Estimates, from a fitted model

For each compound: ML-estimated static dielectric constant; ML-estimated thermal conductivity [W/(m K)]; ML-estimated enthalpy of formation ΔH_f [eV atom⁻¹]; ML-estimated characteristic Debye temperature [K]
Sr3LaNb3S12 | 24.1, 0.74, -1.66, 284
Li3Y0.0354Bi0.0236SbO4.089 | 12.1, 3.14, -2.12, 539
Ba2CuCO4 | 11.3, 1.90, -2.25, 280
Ti0.225Ge0.025Zr0.25Hf0.25Sn0.25O2 | 26.3, 2.87, -3.13, 491
LiMg0.96Zn0.04PO4 | 7.3, 3.27, -2.88, 688
hafnium(IV) bromide | 6.0, 0.90, -1.58, 118
GdZrTaO6 | 28.6, 3.02, -3.58, 450
AlTe | 10.0, 7.9, -0.52, 199
manganese(IV) fluoride | 5.5, 2.69, -2.33, 315
Ba1.92Nd0.04Ce0.04Mg0.99Mn0.01Ge2O7 | 8.8, 2.06, -2.73, 368
BaSrGd4S8 | 17.5, 1.08, -2.38, 267
Ho2Ir2Se7 | 16.1, 2.45, -1.10, 224
Co0.17Fe2.83O4 | 21.0, 7.4, -1.67, 537
GdHoO3 | 22.0, 2.40, -3.86, 399
Zr3TiS8 | 61, 3.84, -1.67, 287
Y1.6Gd0.4P3H3O9 | 7.0, 2.98, -2.58, 408